Neural-network predictions

We ran ML-PBEsol on OsI3 (space group P63/mmc) and found that its resistivity ρ at 300 K is 142 uOhm cm. We ran ML-PBEsol on dititanium nitride (space group P-31m, no. 162) and found that its resistivity ρ at 300 K is 34 uOhm cm. We ran ML-r2SCAN on Sr2Pd2Bi3 (space group Cmcm, no. 63) and found that its resistivity ρ at 300 K is 89 uOhm cm. When Ni2Rh4O3 (space group Pn-3, no. 201) is calculated with ML-PBEsol, the resistivity ρ at 300 K is 50 uOhm cm.